ML-r²SCAN+rVV10 predicts that Sr(111) bonded to ZrC(110) (remark: this method failed a lab check) has a work of interfacial separation per unit area of 2.4 J/m2. ML-r²SCAN with HSE06 band edges predicts that Ba on Hf's site in HfBaSn (space group F-43m) (remark: further charges may be stable) has a (−/0) acceptor level above the valence band of 0.4 eV.